Surrogate-model predictions

Pt6Si5(001) on lead telluride (111) was studied in ML-r²SCAN+rVV10 (remark: this method failed a lab check: work of separation), where its work of separation per unit area equals 0.91 J m⁻².
Within ML-r²SCAN+rVV10, R-3m SrNiF6(11-20) on Fm-3m AgBr(100) is found to have a work of separation per unit area of 0.65 J m⁻².
Pa-3 PdAs2(100) on Pm-3m Pd3Sn(100) was studied in ML-r²SCAN+rVV10, where its work of separation per unit area equals 2.68 J m⁻².
CaCd2P2(10-11) on lead chloride (001) was studied in ML-r²SCAN+rVV10, where its work of separation per unit area equals 0.46 J m⁻².
Within ML-r²SCAN+rVV10, ZnO2H2(001) on gadolinium orthogallate (110) is found to have a work of separation per unit area of 1.99 J m⁻².
PtAl(110) on PrHg(110) was studied in ML-r²SCAN+rVV10, where its work of separation per unit area equals 2.74 J m⁻².
I41/amd Mo2N(100) on Pm-3m HoHg(100) was studied in ML-r²SCAN+rVV10, where its work of separation per unit area equals 3.14 J m⁻².
chromium tetraboride (001) on LiGa(110) was studied in ML-r²SCAN+rVV10, where its work of separation per unit area equals 2.26 J m⁻².
Fm-3m LiBr(110) on F-43m ZnSe(110) was studied in ML-r²SCAN+rVV10, where its work of separation per unit area equals 0.66 J m⁻².
Ti2InN(0001) on manganese sulfide (100) was studied in ML-r²SCAN+rVV10 (remark: this method failed a lab check: work of separation), where its work of separation per unit area equals 2.7 J m⁻².
scandium monogermanide (111) on Pt3Ge(112) was studied in ML-r²SCAN+rVV10, where its work of separation per unit area equals 3.21 J m⁻².
I41md NbAs(001) on Pm-3m Sc3InN(100) was studied in ML-r²SCAN+rVV10, where its work of separation per unit area equals 2.63 J m⁻².